Estimates for ideal, clean interfaces

Within surrogate r2SCAN+rVV10, Fm-3m PtSn2(111) on P63/mmc PtSn(10-11) is found to have a work of separation of 1.98 J/m².